Machine-learning estimates for known or invented materials (not simulated directly):

## AlSb (space group F-43m), interstitial Sb
ML-DD-RSH-CAM results
remark: further charges may be stable
(1-/0) charge transition level above the VBM: 0.99 eV

## LaMg2Al22GaO38 (space group R-3m, No. 166)
ML-r²SCAN0 results
optical dielectric constant: 2.94

## 3C-Ag(110) contact on cubic NaCl(100)
ML-r²SCAN+rVV10 with HSE06 band edges results
remark: this method failed a lab check
n-type barrier height: 2.42 eV

## cubic PbSe(110)/cubic Si(110)
ML-r²SCAN+rVV10 with HSE06 band edges results
valence band offset ΔEv (positive if lower in Si): -0.03 eV

## Cs14Mg7Sc2Sn7S33 (space group I-4, No. 82), S_i defect, Δμ at the growth limit of lowest defect ΔHf
ML-r²SCAN+rVV10 with HSE06 band edges results
remark: further charges may be stable
defect formation energy with EF halfway between the VBM and CBM: 0.66 eV

## K2Si8SnGe2As7(102) slab (space group P-1, No. 2), from the bulk band edges
ML-HSE06 results
ionization potential: 4.52 eV

## a-Al31.5Si7.8Ba6.4O25N29.4
ML-r²SCAN+rVV10 results
remark: a learned potential made the glass
formation energy E_f: -2.13 eV/atom

## Tm2RuCd2(114) slab (space group I4/mmm, No. 139)
ML-r2SCAN results
*H2O adsorption energy ΔE from r2SCAN: -0.89 eV

## SrGaAlSe4 (space group Pbcm), (100) surface
ML-r2SCAN results
surface energy γ: 0.34 J/m2

## KTh2Ga2Ge2N2 (space group P-3m1, No. 164)
ML-r²SCAN+rVV10 results
ΔHf: -0.96 eV/atom

## cubic RbF(100)/bixbyite Dy2O3(110)
ML-r²SCAN+rVV10 with HSE06 band edges results
remark: 4f levels left out
valence band offset ΔEv (positive if lower in Dy2O3): -2.93 eV

## Ca7Cd4Sb4Te5 (space group R-3m), neutral Te vacancy, Te-rich
ML-r²SCAN+rVV10 results
defect formation energy: 4.65 eV

## Sr3Ge4P6(014) slab (space group P21/m, No. 11), from the bulk band edges
ML-r2SCAN results
ionization potential: 3.86 eV

## Ba2AgAs3 (space group Fmmm, No. 69)
ML-r²SCAN+rVV10 results
ΔHf: -0.88 eV/atom

## Cs2AgYF6 (space group Fm-3m, No. 225)
ML-r2SCAN results
remark: without LO-TO splitting
highest optical phonon frequency at Γ: 488 1/cm

## Cs4HfTe4 (space group I-42m, No. 121)
ML-r²SCAN+rVV10 results
electron effective mass m*: 1.32 m_e

## a-Hf33Ca28Se18S21 (at.%)
ML-r²SCAN+rVV10 results
remark: a learned potential made the glass
volumetric mass density: 6.38 g/cm³

## Rh (rhodium) (space group Fm-3m, No. 225), ruthenium dissolved at low concentration
ML-r2SCAN results
ΔH_sol (elemental solute reference): 0.11 eV

## Sc9Ti3Pd2Rh4 (space group Pmn21)
ML-r2SCAN results
Drude plasma energy ħΩ_p: 1.60 eV

## Al0.1875Ga0.8125As0.25Sb0.75/AlAs interface, strained to In0.875Al0.125As (001)
ML-HSE06 + SOC results
remark: this method failed a lab check
conduction band offset ΔEc (positive if lower in Al0.1875Ga0.8125As0.25Sb0.75): -0.10 eV

## In15IrTaV15O64 (space group P1, No. 1)
ML-HSE06 results
estimated band-gap energy: 2.28 eV

## 3C-SiC(110)–GdB2 interface
ML-r²SCAN with HSE06 band edges results
remark: this method failed a lab check; 4f levels left out
n-type barrier height: 0.68 eV

## Cr3Rh5 (space group Amm2)
ML-r2SCAN results
Drude plasma energy ħΩ_p: 3.66 eV

## β-(InxGa1−x)2O3 (x = 0.125)/β-AlxIn1−xGaO3 (x = 0.5) interface, strained to β-Ga2O3 (−201)
an ML model of a dielectric-dependent hybrid + SOC results
remark: this method failed a lab check
valence band offset ΔEv (positive if lower in β-Al0.5In0.5GaO3): -0.27 eV

## RaSrYTaO6(10-1) slab (space group Pc, No. 7)
ML-r2SCAN results
ionization potential: 4.92 eV

## Ba3Sb4 (space group Fdd2), Sb vacancy, in the growth that favours it most
ML-r²SCAN+rVV10 with HSE06 band edges results
remark: further charges may be stable
defect formation energy with EF halfway between the VBM and CBM: 0.88 eV

## InAlN2 (space group I-42d), N on Al's site
ML-r²SCAN with HSE06 band edges results
remark: further charges may be stable
(0/1+) charge transition level above the VBM: 2.10 eV

## β-(InxGa1−x)2O3 (x = 0.125)/β-Al0.75In0.5Ga0.75O3 interface, strained to β-Al0.75In0.25GaO3 (001)
an ML model of a dielectric-dependent hybrid + SOC results
remark: this method failed a lab check
valence band offset ΔEv (positive if lower in β-Al0.75In0.5Ga0.75O3): -0.10 eV

## BaTa2O6 (barium metatantalate) (space group C2221, No. 20), vacancy-mediated barium self-diffusion, ion charge: 2, path: the easiest
ML-r²SCAN on a learned potential's paths results
migration barrier: 2.21 eV

## (Li,Yb)Ox-inserted amorphous SiO2/HfO2 (inserted cations: 50% Li, 50% Yb)
ML-r2SCAN results
remark: a learned potential made the glass; this method failed a lab check; the HfO2 is largely crystalline
ΔVth: -0.653 V

## Zn2MnVN4 (space group I-42m, No. 121)
ML-r2SCAN results
ΔHf: -0.52 eV/atom

## YCu4Zn2 (space group I4/mmm, No. 139)
ML-r2SCAN results
estimated band-gap energy: 0.00 eV